{"formula": "Li10Sc3UI6Cl18", "sg": "P63/mcm", "xc": "ML-r²SCAN+rVV10", "predicted least direct gap with spin-orbit coupling [eV]": 1.21}